Estimates for ideal, clean interfaces

With ML-predicted r²SCAN+rVV10, we obtain for Ti(0001) [P63/mmc] on top of SrMg2N2(10-11) [P-3m1] (remark: this method failed a lab check: work of separation) a work of separation of 1.62 J/m².

With ML-predicted r²SCAN+rVV10, we obtain for CuZn(110) on CdF2(111) (fluorite structure) (remark: this method failed a lab check: a work of adhesion's change between two substrates) a work of separation of 0.69 J/m².

With ML-predicted r²SCAN+rVV10, we obtain for TiSi2(111) [Fddd] on top of Hf3Al3C5(0001) [P63/mmc] a work of separation of 2.36 J/m².

Calculations on YIr2(100) [Fd-3m] on top of Sr4As2O(001) [I4/mmm] with ML-predicted r²SCAN+rVV10 (remark: this method failed a lab check: work of separation) yield a work of separation of 1.74 J/m².

Calculations on Ir2Si(001) [Pnma] on top of Ba2ZnN2(001) [I4/mmm] with ML-predicted r²SCAN+rVV10 (remark: this method failed a lab check: work of separation) yield a work of separation of 2.09 J/m².

Calculations on V8N(100) [P42/mnm] on top of PtGe2(101) [Pnnm] with ML-predicted r²SCAN+rVV10 yield a work of separation of 4.02 J/m².

With ML-predicted r²SCAN+rVV10, we obtain for Fe(100) [Im-3m] on top of HfH2(101) [I4/mmm] a work of separation of 3.73 J/m².

With ML-predicted r²SCAN+rVV10, we obtain for ScPdSb(110) [F-43m] on top of Y3TaO7(100) [C2221] a work of separation of 1.66 J/m².

With ML-predicted r²SCAN+rVV10, we obtain for I4/mmm Gd2BiO2(103) on I41/amd HfSiO4(110) (remark: this method failed a lab check: work of separation) a work of separation of 1.03 J/m².

Calculations on Ti8C5(0001) [R-3m] on top of TbTe(100) [Fm-3m] with ML-predicted r²SCAN+rVV10 yield a work of separation of 2.11 J/m².

With ML-predicted r²SCAN+rVV10, we obtain for Hf2Ge(101) [I4/mcm] on top of Bi2O2Se(112) [I4/mmm] (remark: this method failed a lab check: work of separation) a work of separation of 2.1 J/m².

Calculations on K2SO4(001) [Pnma] on top of MgS(100) [Fm-3m] with ML-predicted r²SCAN+rVV10 yield a work of separation of 0.38 J/m².

Calculations on TiAl(101) [P4/mmm] on top of B(10-11) [R-3m] with ML-predicted r²SCAN+rVV10 (remark: this method failed a lab check: work of separation) yield a work of separation of 4.05 J/m².

With ML-predicted r²SCAN+rVV10, we obtain for TiSi2(010) [Cmcm] on top of CaF2(110) [Fm-3m] (remark: this method failed a lab check: work of separation) a work of separation of 0.86 J/m².

With ML-predicted r²SCAN+rVV10, we obtain for Cr2AlC(0001) [P63/mmc] on top of Ti6Ge5(110) [Ibam] a work of separation of 4.68 J/m².

Calculations on P4/mcc NbTe4(100) on P42/mnm SnO2(110) with ML-predicted r²SCAN+rVV10 (remark: this method failed a lab check: work of separation) yield a work of separation of 0.64 J/m².